Machine-learning estimates, not calculations

compound  theory  remark  ideal work of separation [J/m²]
Fm-3m YB12(110) on Fm-3m RbH(110)  surrogate r²SCAN+rVV10  this method failed a lab check: work of separation  1.13
NaCl-type HoS(100) with a D88 Ti5Si3(0001) overlayer  surrogate r²SCAN+rVV10  -  1.97